Estimates, from a fitted model

ML-estimated bulk modulus [GPa]
Yb₉Be₄Bi₉ | 47.3
Mg0.962Al0.098Si0.376Ge0.564O2.989 | 143
Sr₅Si₄ (Cmce) | 43.0
Hf0.08Co2.9488Cu0.88Sn0.0912 | 175
Sb₉In₇O₂₀ | 72
Sc₀.₄₄Zr₀.₁F₃.₅₆ (Pm-3m) | 14.4
Tb₂Si₄P₆C | 73
Cs₀.₉₉Ca₀.₀₁Al₀.₉₆₈Mg₀.₀₃₂Si₂O₆ | 57